Machine-learning estimates, not calculations

[ML-estimated r2SCAN+rVV10] MoN(10-10) (P6_3mc) on a Mg2NF(001) (I4_1/amd) substrate (remark: this method failed a lab check: work of separation): work of separation = 1.86 J m⁻²
[ML-estimated r2SCAN+rVV10] RhF3(01-12) (R-3c) on a Ca2Ga2O5(010) (Ima2) substrate: work of separation = 2.22 J m⁻²
[ML-estimated r2SCAN+rVV10] P6/mmm YGa2(10-11) on P63mc ZnO(11-20) (remark: this method failed a lab check: work of separation): work of separation = 1.89 J m⁻²
[ML-estimated r2SCAN+rVV10] CuI(10-10) (P6_3mc) on a WS2(0001) (P6_3/mmc) substrate: work of separation = 0.21 J m⁻²
[ML-estimated r2SCAN+rVV10] ZrGe(001) (Pnma) on a La2O3(0001) (P-3m1) substrate (remark: this method failed a lab check: work of separation): work of separation = 1.66 J m⁻²
[ML-estimated r2SCAN+rVV10] TaNi3(010) (Pmmn) on a TiAl(101) (P4/mmm) substrate: work of separation = 4.6 J m⁻²
[ML-estimated r2SCAN+rVV10] BaAg5(10-10) (P6/mmm) on a BaMg2P2(0001) (P-3m1) substrate (remark: this method failed a lab check: work of separation): work of separation = 1.16 J m⁻²
[ML-estimated r2SCAN+rVV10] Cmcm NiB(010) on C2/m Ni3Sn4(001): work of separation = 2.67 J m⁻²
[ML-estimated r2SCAN+rVV10] Pbcn V2C(010) on C2/c SrSiO3(11-1) (remark: this method failed a lab check: work of separation): work of separation = 1.16 J m⁻²
[ML-estimated r2SCAN+rVV10] LaZn(110) (Pm-3m) on a Xe(110) (Fm-3m) substrate (remark: this method failed a lab check: work of separation): work of separation = 0.16 J m⁻²
[ML-estimated r2SCAN+rVV10] Fd-3m HfMo2(110) on P4/mmm CoPt(100): work of separation = 5.45 J m⁻²
[ML-estimated r2SCAN+rVV10] Fm-3m Au(111) on Pnma Pd3B(001): work of separation = 2.5 J m⁻²
[ML-estimated r2SCAN+rVV10] TaB2(10-11) (P6/mmm) on a SiSe2(110) (Ibam) substrate (remark: this method failed a lab check: work of separation): work of separation = 0.33 J m⁻²
[ML-estimated r2SCAN+rVV10] film of TiN(001) on Ta-ended tungsten carbide-structured TaN(10−11) (remark: this method has passed no lab check, and failed one on pairs that react): work of separation = 2.73 J m⁻²
[ML-estimated r2SCAN+rVV10] Cu2ZnGeTe4(100) (I-4) on a TiCoSb(100) (F-43m) substrate: work of separation = 1.5 J m⁻²
[ML-estimated r2SCAN+rVV10] Bi2GeO5(100) (Cmc2_1) on a Cs2S(100) (Pnma) substrate: work of separation = 0.32 J m⁻²
[ML-estimated r2SCAN+rVV10] Y5Ge3(10-10) (P6_3/mcm) on a NbB(010) (Cmcm) substrate: work of separation = 3.28 J m⁻²
[ML-estimated r2SCAN+rVV10] Pm-3m TbMg(100) on I4/mmm Ba4Sb2O(001) (remark: this method failed a lab check: work of separation): work of separation = 1.14 J m⁻²
[ML-estimated r2SCAN+rVV10] Pm-3n Nb3Ge(110) on R-3m RbTmO2(10-14) (remark: this method failed a lab check: work of separation): work of separation = 1.73 J m⁻²
[ML-estimated r2SCAN+rVV10] Bi2Ir2O7(111) (Fd-3m) on a Nb3Te(111) (Pm-3n) substrate: work of separation = 3.89 J m⁻²
[ML-estimated r2SCAN+rVV10] SiTe2(0001) (P-3m1) on a Nb3Au(111) (Pm-3n) substrate: work of separation = 3.09 J m⁻²
[ML-estimated r2SCAN+rVV10] Ti3B4(001) (Immm) on a HfRu(100) (Pm-3m) substrate: work of separation = 4.25 J m⁻²
[ML-estimated r2SCAN+rVV10] ZrSiS(001) (P4/nmm) on a Sr3SnO(110) (Pm-3m) substrate: work of separation = 0.87 J m⁻²
[ML-estimated r2SCAN+rVV10] Fe4N(100) (Pm-3m) on a LaMg(110) (Pm-3m) substrate: work of separation = 2.52 J m⁻²
[ML-estimated r2SCAN+rVV10] InP(100) (F-43m) on a Sb2Se3(100) (Pnma) substrate: work of separation = 0.43 J m⁻²
[ML-estimated r2SCAN+rVV10] GeTe(100) (Fm-3m) on a TlAsS2(001) (P2_1/c) substrate: work of separation = 0.35 J m⁻²
[ML-estimated r2SCAN+rVV10] LaZn(110) (Pm-3m) on an YPtSb(110) (F-43m) substrate (remark: this method failed a lab check: work of separation): work of separation = 2.06 J m⁻²
[ML-estimated r2SCAN+rVV10] Ti2N(110) (P4_2/mnm) on a Ni2B(110) (I4/mcm) substrate: work of separation = 4.86 J m⁻²
[ML-estimated r2SCAN+rVV10] TbHg(100) (Pm-3m) on a NbRu(101) (P4/mmm) substrate: work of separation = 3.23 J m⁻²
[ML-estimated r2SCAN+rVV10] Pnma SrNbO3(100) on Pmc21 AlInN2(100) [wurtzite (11-20)] (remark: this method failed a lab check: work of separation): work of separation = 2.05 J m⁻²
[ML-estimated r2SCAN+rVV10] Ca(100) (Fm-3m) on a Pt(111) (Fm-3m) substrate: work of separation = 3.46 J m⁻²
[ML-estimated r2SCAN+rVV10] film of Cr(110) on polar orthorhombic hafnia-structured HfO2(210) (remark: this method failed a lab check: a work of adhesion's change between two substrates): work of separation = 1.74 J m⁻²